Rough figures, taken from calculations and perturbed at random

Task: estimate the approximate DFT-HSE06 result for the (La$_{Hf}$–H$_{i}$) defect complex in monoclinic HfO$_{2}$.
Answer: E$_{bind}$ for n-type limit, E$_{F}$ = E$_{c}$ (energy released on pairing) 0.36 eV

Task: estimate the approximate DFT-HSE06 result for the (C$_{O}$–Li$_{i}$) defect complex in monoclinic Ga$_{2}$O$_{3}$.
Answer: E$_{bind}$ for C$_{O}^{2-}$ + Li$_{i}^{+}$ -> (C$_{O}$–Li$_{i}$)$^{-}$ (energy released on pairing) 1.35 eV

Q: What does approximate DFT-HSE06 give for Ga on Zr's site next to Ta on Zr's site in monoclinic ZrO2 [P21/c] (remark: the host may rearrange around Ga_Zr–Ta_Zr(+2); the host may rearrange around Ga_Zr(+2))?
A: The E$_{bind}$ for Fermi level at the host's own trapped hole's level (energy released on pairing) is -0.25 eV.

Q: What does approximate DFT-HSE06 give for the (Si$_{Ge}$–H$_{i}$) defect complex in alpha-quartz GeO$_{2}$ [P3$_{1}$21, trigonal]?
A: The E$_{bind}$ for neutral pair from neutral constituents (energy released on pairing) is -0.24 eV.